Estimated by a model fitted to DFT

Mo2C(010) (Pbcn) deposited on Ti3SiC2(0001) (P63/mmc) by surrogate r²SCAN+rVV10 → W_sep 4.75 J m-2
CoGa3(100) (P42/mnm) deposited on TiN(100) (Fm-3m) by surrogate r²SCAN+rVV10 → W_sep 1.62 J m-2
W(110) (Im-3m) deposited on BaZnOS(110) (Cmcm) by surrogate r²SCAN+rVV10 (remark: this method failed a lab check: work of separation) → W_sep 1.99 J m-2
HfTe2(0001) (P-3m1) deposited on BaMoO3(100) (Pm-3m) by surrogate r²SCAN+rVV10 → W_sep 0.91 J m-2
YH2(111) (Fm-3m) deposited on Pd2B(010) (Pnnm) by surrogate r²SCAN+rVV10 → W_sep 2.27 J m-2
Ni3Sn4(001) (C2/m) deposited on NbIr3(100) (Pm-3m) by surrogate r²SCAN+rVV10 → W_sep 3.9 J m-2
Mo3B2(201) (P4/mbm) deposited on MoC(10-10) (P-6m2) by surrogate r²SCAN+rVV10 → W_sep 5.02 J m-2
P63/mmc Cr2AlC(0001) on Pm-3m TiIr3(111) by surrogate r²SCAN+rVV10 → W_sep 6.44 J m-2
PtCoO2(0001) (R-3m) deposited on YSe(100) (Fm-3m) by surrogate r²SCAN+rVV10 → W_sep 4.48 J m-2
TaNi3(010) (Pmmn) deposited on BaNiF6(11-20) (R-3m) by surrogate r²SCAN+rVV10 (remark: this method failed a lab check: work of separation) → W_sep 4.06 J m-2
Fm-3m Ag(100) on I41/amd Mg2NF(100) by surrogate r²SCAN+rVV10 (remark: this method failed a lab check: work of separation) → W_sep 1.08 J m-2
NdScO3(001) (Pnma) deposited on ZnSnP2(110) (I-42d) by surrogate r²SCAN+rVV10 → W_sep 1.28 J m-2
Pd3Sn(110) (Pm-3m) deposited on Mo3Al2C(110) (P4132) by surrogate r²SCAN+rVV10 → W_sep 4.17 J m-2
ThP(100) (Fm-3m) deposited on CdCN2(11-20) (R-3m) by surrogate r²SCAN+rVV10 (remark: this method failed a lab check: work of separation) → W_sep 1.08 J m-2
P4/mmm TiAlN2(001) [rock salt (100)] on Fm-3m Yb(100) by surrogate r²SCAN+rVV10 → W_sep 1.43 J m-2
ScTe(10-13) (P63/mmc) deposited on Re(10-10) (P63/mmc) by surrogate r²SCAN+rVV10 → W_sep 3.01 J m-2